Estimates for ideal, clean interfaces

Crystal; Functional; Remark; Ideal work of separation [J/m^2]
bcc W(100) deposited on Cu2CdGeS4(010); ML-r2SCAN+rVV10; this method failed a lab check: work of separation; 3
Nb4N5(001) deposited on LaSn3(100); ML-r2SCAN+rVV10; -; 2.1
NdPt2(110) deposited on KH(110); ML-r2SCAN+rVV10; this method failed a lab check: work of separation; 1.3
WP2(010) deposited on TiSi(110); ML-r2SCAN+rVV10; -; 2.3
TbMg(100) deposited on SrNb4O6(001); ML-r2SCAN+rVV10; -; 2.5
Sm2O2Se(01-11) deposited on BaSiN2(010); ML-r2SCAN+rVV10; -; 0.4
AlF3(10-11) deposited on Si2N2O(010); ML-r2SCAN+rVV10; -; 1.5
Pnma CaTiO3(100) on Pnma NaMgF3(001); ML-r2SCAN+rVV10; -; 1.9
P63/mmc Cr2AlC(10-10) on R3m NiS(11-20); ML-r2SCAN+rVV10; -; 1.7
Bi2Te2Se(0001) deposited on GaP(110); ML-r2SCAN+rVV10; -; 0.3
Pd2Ge(11-21) deposited on Mo(110); ML-r2SCAN+rVV10; -; 3.8
Sr2Nb5O9(001) deposited on In(101); ML-r2SCAN+rVV10; -; 0.9
Ni(111)/TiC(110) (rock salt type) stack; ML-r2SCAN+rVV10; this method has passed no lab check, and failed one on pairs that react; 4.8
PdCoO2(01-12) deposited on ZrTe3(001); ML-r2SCAN+rVV10; -; 0.8
CsAuCl3(112) deposited on Cu2ZnGeS4(110); ML-r2SCAN+rVV10; -; 0.6
Fm-3m YH2(111) on R-3m LaCuO2(01-12); ML-r2SCAN+rVV10; this method failed a lab check: work of separation; 1.3
Pm-3n Mo3Ge(111) on Fm-3m AgBr(111); ML-r2SCAN+rVV10; this method failed a lab check: work of separation; 2.3
TiGa3(101) deposited on Sr4As2O(001); ML-r2SCAN+rVV10; this method failed a lab check: work of separation; 1.2
SrO(100) deposited on tetragonal ZrO2(101); ML-r2SCAN+rVV10; -; 0.7
Co2FeAl(110) deposited on Zr(0001); ML-r2SCAN+rVV10; -; 4.2
V(110)/TiAl-terminated Ti3AlN(111) (antiperovskite type) stack; ML-r2SCAN+rVV10; this method has passed no lab check, and failed one on pairs that react; 4.9
Mo5Si3(101) deposited on tetragonal MoO2(101); ML-r2SCAN+rVV10; -; 3.3
CoB(001) deposited on TaN(11-20) [P-6m2]; ML-r2SCAN+rVV10; -; 4.3
LaRh(001) deposited on Ga(100); ML-r2SCAN+rVV10; -; 2.3
P63/mmc Ta3AlC2(0001) on Pm-3m TmTl(110); ML-r2SCAN+rVV10; -; 3.2
Fm-3m DyH2(110) on P21/m HfS3(001); ML-r2SCAN+rVV10; this method failed a lab check: work of separation; 1.5
Pt(001)/Nb-terminated Nb2AlC(0001) (211 MAX type) stack; ML-r2SCAN+rVV10; this method has passed no lab check, and failed one on pairs that react; 6.7
PdGe(011) deposited on PtSi(011); ML-r2SCAN+rVV10; -; 2.7
I4/mmm TiGa3(101) on P63/mcm Nb5N6(10-12); ML-r2SCAN+rVV10; -; 2.9
Cu(110) deposited on RbLaSe2(0001); ML-r2SCAN+rVV10; this method failed a lab check: work of separation; 0.3
Hf2Si(001) deposited on Ca4Bi2O(001); ML-r2SCAN+rVV10; this method failed a lab check: work of separation; 1.6
Pt(111)/CoSi2(110) (fluorite type) stack; ML-r2SCAN+rVV10; this method has passed no lab check, and failed one on pairs that react; 4.4